Lu0.53Hf0.47O1.73 glass by ML-r²SCAN (remark: a learned potential made the glass) => static relative permittivity εr 17